Surrogate-model predictions (not first-principles results)

compound	functional	remark	average number of nearest neighbors per cation
La2O3–Al2O3–Y2O3 glass (43 mol% La2O3, 41 mol% Al2O3, 16 mol% Y2O3)	ML-r2SCAN+rVV10	a learned potential made the glass	5.66